monoclinic Pb2O5 [#12] | ML-r2SCAN | shear modulus: 19.6 GPa
TbAg2Zn [Fm-3m] | ML-r2SCAN | shear modulus: 16.2 GPa
C24H18N6O2 [P-1] | ML-r2SCAN+rVV10 | shear modulus: 5.8 GPa
Li10Zn7Ge6Sb3As9P4 [P-1] | ML-r2SCAN+rVV10 | shear modulus: 34.1 GPa
orthorhombic MoRhIr4 [#65] | ML-r2SCAN | shear modulus: 211 GPa
tetragonal MgTi4Ir5 [#123] | ML-r2SCAN | shear modulus: 88 GPa
Rh4Nb6O13 [I4/mmm] | ML-r2SCAN | shear modulus: 81 GPa
PbSiS3 [P-31m] | ML-r2SCAN | shear modulus: 13.3 GPa